Calculated results with some random noise added

At the approximate HSE06 level, Sc on Si's site next to interstitial F in 4H-SiC shows a binding energy of the neutral pair of 2.98 eV.

At the approximate HSE06 level, an interstitial Li atom directly beside one Al atom in place of a host Hf atom in monoclinic HfO2 shows a thermodynamic +1/0 level above the valence band of 0.55 eV.

According to approximate HSE06, C on O's site next to a vacancy of O in monoclinic ZrO2 (P21/c) has a complex binding energy with E_F at mid-gap of -0.02 eV.

At the approximate HSE06 level, one Te atom in place of a host As atom directly beside Se on the As sublattice in zinc-blende GaAs (F-43m) shows a binding energy (positive if they attract) (Fermi level at mid-gap) of -0.16 eV.

According to approximate HSE06, a single Li atom replacing Ga and a single B atom replacing Ga side by side in wurtzite GaN (P63mc) has a charge-neutral pair binding energy of 0.62 eV.

At the approximate HSE06 level, a C_Al substitution paired with Zn in place of one Al atom in α-Al2O3 (remark: C_Al–Zn_Al(-6) has rearranged away from the named sites; the host may rearrange around C_Al–Zn_Al(-6); C_Al–Zn_Al(-6) may not be converged; the host may rearrange around C_Al(-3)) shows a binding energy (positive if they attract) (C_Al(-3) + Zn_Al(-1) + 2 e⁻ → C_Al–Zn_Al(-6)) of 2.61 eV.

At the approximate HSE06 level, N occupying one O site adjacent to one Sr atom in place of a host La atom in hexagonal La2O3 (remark: the host may rearrange around N_O–Sr_La(+4); N_O–Sr_La(+4) may not be converged) shows a transition level for +4/+3 relative to the VBM of 1.02 eV.